These calculated values have been blurred a little, so none is exact.

The approximate DFT-r2SCAN functional places the binding energy (positive if they attract) (Mg_Si(-2) + N_O(-1) → Mg_Si–N_O(-3)) for Mg_{Si}-N_{O} in alpha-quartz SiO2 (No. 154) (remark: Mg_Si–N_O(-3) may not be converged; Mg_Si–N_O can rearrange into a lower defect) at about -1.63 eV.
The approximate PBE0 functional places the binding energy (positive if they attract) (C_O(+2) + W_In(+3) → C_O–W_In(+5)) for C_{O}-W_{In} in c-In2O3 (remark: C_O–W_In(+5) has rearranged away from the named sites; the host may rearrange around C_O–W_In(+5); C_O–W_In(+5) may not be converged; a level of C_O–W_In may be missing) at about -1.33 eV.
If you need the binding energy (positive if they attract) (Li_Ga(+1) + Zn_Ga(0) → Li_Ga–Zn_Ga(+1)) for Li_{Ga}-Zn_{Ga} in wurtzite GaN (No. 186) (remark: the host may rearrange around Li_Ga–Zn_Ga(+1); a lower state of Li_Ga–Zn_Ga(+1) may be missing), approximate DFT-r2SCAN gives about 0.39 eV.
Entry for F_{O}-N_{O} in bixbyite In2O3 (No. 206): approximate DFT-r2SCAN binding energy (positive if they attract) (F_O(+1) + N_O(0) → F_O–N_O(+1)) = 0.15 eV.
Approximate DFT-HSE06 puts the binding energy (positive if they attract) (Fermi level at the valence band's top) for N_{i}-N_{i} in wurtzite GaN at about 0.94 eV.
For Be_{Ga}-Be_{Ga} in zincblende GaAs, the binding energy (positive if they attract) (Fermi level at mid-gap) at the approximate DFT-HSE06 level of theory is -0.6 eV.
Question: For C_{O}-Ti_{Zr} in m-ZrO2 (remark: the host may rearrange around C_O(+4)), what is the binding energy (positive if they attract) (C_O(+4) + Ti_Zr(0) → C_O–Ti_Zr(+4)) in approximate PBE0? Answer: about 1.07 eV.
Checked the approximate PBE0 binding energy (positive if they attract) (B_Al(0) + v_Al(0) → B_Al–v_Al(0)) for B_{Al}-Vac_{Al} in wurtzite AlN (No. 186) (remark: B_Al–v_Al can rearrange into a lower defect; v_Al can rearrange into a lower defect) and got 0.28 eV.
In the case of Cd_{Ga}-O_{P} in zincblende GaP, the binding energy (positive if they attract) (Fermi level at mid-gap) from approximate DFT-HSE06 is 1.2 eV.
The table lists the approximate DFT-r2SCAN binding energy (positive if they attract) (Al_Zn(+1) + H_i(-1) → Al_Zn–H_i(0)) for Al_{Zn}-H_{i} in zincblende ZnTe as about 1.3 eV.
Approximate PBE0 puts the binding energy (positive if they attract) (P_Ge(+1) + H_i(-1) → P_Ge–H_i(0)) for P_{Ge}-H_{i} in α-quartz GeO2 (No. 152) (remark: the host may rearrange around P_Ge–H_i(0); the host may rearrange around H_i(-1)) at 0.98 eV.
Result for C_{N}-S_{N} in c-BN, approximate PBE0 level, binding energy (positive if they attract) (C_N(0) + S_N(+1) → C_N–S_N(+1)): 0.4 eV.
System: Mg_{Ga}-H_{i} in beta-Ga2O3 (No. 12); functional: approximate DFT-HSE06; binding energy (positive if they attract) (Fermi level at the host's own trapped hole's level): about 0.4 eV.
Entry for Si_{Hf}-Sr_{Hf} in monoclinic HfO2: approximate DFT-HSE06 binding energy (positive if they attract) (Si_Hf(0) + Sr_Hf(-2) → Si_Hf–Sr_Hf(-2)) = 1.02 eV.
